ML-r²SCAN+rVV10 with HSE06 band edges gives monolayer SnS2 on TaS2 (remark: this method failed a lab check) an electron barrier height of 1.1 eV. ML-r²SCAN gives Tl2Sn2Pb2Mg3Ge4Se16 (space group I-42d) (temperature: 300) a Tr(κL)/3 of the isotopically pure material at 300 K (BTE, r2SCAN functional) of 0.28 W/m-K. ML-r²SCAN predicts that MgTi4C2N3 (space group R-3m) has a G of 199 GPa. ML-RPBE predicts that the (010) surface of VRhSi (space group Pnma) has a *COOH adsorption energy ΔE from RPBE of -1.2 eV. ML-r²SCAN gives Mg14NbSn (space group P21/m) a G of 23 GPa. ML-HSE06 + spin-orbit coupling predicts that In0.6875Ga0.3125As/GaSb on GaAs(001) (remark: this method failed a lab check) has a band offset VBM(In0.6875Ga0.3125As) − VBM(GaSb) of -0.9 eV. ML-r²SCANh gives Li2ZnMoTe3S (space group Cm) a clamped-ion dielectric permittivity ε(∞) of 7.9. ML-r²SCAN predicts that ZrSi2 on ZnSe(110) has an interface energy per unit area of 0.2 J/m^2. ML-r²SCAN predicts that Nb2O5-GeO2-P2O5-Ta2O5 glass (37.4 mol% GeO2, 12.2 mol% P2O5 and 8.1 mol% Ta2O5, balance Nb2O5) (remark: a learned potential made the glass) has a static dielectric constant of 14. ML-r²SCAN+rVV10 predicts that ZrO2-GeO2-La2O3 glass (26 mol% GeO2 and 4.2 mol% La2O3, balance ZrO2) (remark: a learned potential made the glass) has a volumetric mass density of 5.3 g/cm^3. ML-r²SCAN+rVV10 predicts that Sb4O4BrF3 (space group Pc) has a mh* of 2.4 m0. ML-RPBE gives the (11-20) surface of ZnCu2Sn4GeIr2 (space group P3m1) an Ead of H using RPBE of -0.2 eV. ML-r²SCAN+rVV10 predicts that the R32 trinickel diselenide (01-12)/Fm-3m nickel(110) interface (remark: this method failed a lab check) has a work per unit area to separate the interface into two free surfaces of 2.8 J/m^2. ML-r²SCAN and r²SCAN+rVV10 predicts that Si6As8Se3 (space group P3m1) has a clamped-ion dielectric permittivity ε(∞) of 9. ML-HSE06 + spin-orbit coupling predicts that an In0.3125Al0.625Ga0.0625As/InAlAs (75% In) heterostructure, pseudomorphic on GaAs(001) (remark: this method failed a lab check) has a band offset VBM(In0.3125Al0.625Ga0.0625As) − VBM(In0.75Al0.25As) of -0.3 eV. ML-r²SCAN+rVV10 with HSE06 band edges predicts that the F-43m gallium antimonide (110)/Cc copper germanium selenide (010) interface has a band offset VBM(GaSb) − VBM(Cu2GeSe3) of 0.3 eV.